At the ML model of a dielectric-dependent hybrid + spin-orbit coupling level, a β-Ga1.5In0.5O3/β-Al1.25In0.5Ga0.25O3 heterostructure grown on β-In0.25Ga1.75O3(001) (remark: this method failed a lab check) shows a CBO (second layer relative to the first layer) of 0.73 eV.

According to ML-HSE06 + spin-orbit coupling, InAs0.625P0.375/Al0.5625Ga0.4375Sb on Al0.5Ga0.5As0.25Sb0.75(001) (remark: this method failed a lab check) has a VBO (first layer relative to the second layer) of -0.60 eV.

At the ML-r2SCAN level, the (110) surface of ErTi2Ni14Ir6Pt9 (space group P4/mmm) shows an E_surf of 2.23 J/m².

According to ML-r2SCAN+rVV10, monolayer arsenene on HfN(100) has an ideal work of separation (unrelaxed) of 1.71 J/m².

At the ML model of the study of a defect (r2SCAN+rVV10, against HSE06's band edges) level, S at an interstitial site (S_i) in mercury cadmium zinc selenide Hg2Cd2ZnSe5 (space group I-4m2, No. 119) (remark: further charges may be stable) shows a ΔHf of the defect at EF = E_VBM + Eg/2 in its most favorable growth limit of 1.43 eV.

According to ML-r2SCAN+rVV10 with HSE06 band edges, Fm-3m TiN(100) on P42/mnm MgTa2O6(100) (remark: this method failed a lab check) has an electron barrier height of 0.31 eV.

At the ML model of a learned potential level, a-La0.43Y0.3Si0.27Ox shows a density of 5.09 g/cm3.

According to ML-r2SCAN, Y3Cu2Sn4 intermetallic (space group C2/m, No. 12) has a predicted E_gap of 0.00 eV.

According to ML-r2SCAN, BeOs on top of amorphous Al2O3 (remark: a learned potential made the glass; this method failed a lab check) has an eWF of 4.15 eV.

At the ML-r2SCAN with HSE06 band edges level, a K-on-Ga antisite (KGa) in KGaS2 (potassium gallium disulfide) (space group I-42d, No. 122) (remark: further charges may be stable) shows a (0/1-) level relative to the valence band maximum of 1.38 eV.

At the ML-r2SCANh level, ScO (scandium(II) oxide) (space group I4/mmm, No. 139) shows a formation energy of -3.17 eV/atom.

According to ML-r2SCAN, the (10-2) surface plane of cesium tantalum vanadium oxide CsTaV2O8 (space group P21/m, No. 11) has an E_surf of 0.32 J/m².

According to an ML model of a dielectric-dependent hybrid + spin-orbit coupling, Ba0.5Sr0.5HfO3/La0.5Y0.5ScO3 on AgTaO3(001) (remark: this method failed a lab check) has a CBO (second layer relative to the first layer) of 0.91 eV.

At the ML-r2SCAN+rVV10 level, a-Sb–Te–Se (49 at.% Sb, 18 at.% Te and 33 at.% Se) (remark: a learned potential made the glass) shows a Young's modulus E of 21.7 GPa.

At the ML-r2SCAN+rVV10 level, the (11-20) surface plane of Hf2Zr2CrAsSe4 (space group R-3, No. 148) shows an E_surf of 1.09 J/m².

According to ML-r2SCAN with HSE06's shift, a-Sn–Te–Se (3 at.% Sn, 22 at.% Te and 75 at.% Se) (remark: a learned potential made the glass; this method failed a lab check) has a predicted Tauc-plot optical bandgap of 1.02 eV.

According to ML-HSE06, a H monovacancy (VH) in C7H14ClN10NdS6 (space group P-1, No. 2) (remark: further charges may be stable; 4f levels left out) has a (0/1-) level relative to the valence band maximum of 1.79 eV.

At the ML-r2SCAN level, the zinc technetium oxide Zn16Tc6O37 (space group C2/m, No. 12) shows a me* of 3.9 m₀.

According to ML-r2SCAN, a neutral Y vacancy in CaY2Ni (space group P4/mmm) (Y-rich) has a defect formation energy of 1.91 eV.

At the ML-HSE06 + spin-orbit coupling level, AlSb/In0.375Al0.625As0.6875P0.3125 on MgS(001) (remark: this method failed a lab check) shows a CBO (second layer relative to the first layer) of 0.21 eV.

According to ML-r2SCAN+rVV10, the (130) surface of Ca3Te6Al5 (space group Immm) has an E_surf of 0.42 J/m².

At the ML-r2SCAN level, Li16Ta8Cu7AgTe32 (space group Pnma, No. 62) shows an electronic contribution to the dielectric constant from r2SCAN of 6.66.

At the ML-r2SCAN+rVV10 level, a-Si-Ta-B-O-N (cation ratio Si:Ta:B = 80:12:8, N/(N+O) = 0.59) (remark: a learned potential made the glass) shows a formation energy per atom (E_form) of -1.75 eV/atom.

According to ML-r2SCAN, CaAl2(P2O7)2 (space group P-1) (at 300 K) has a κL (isotopically pure) of 4.1 W/mK.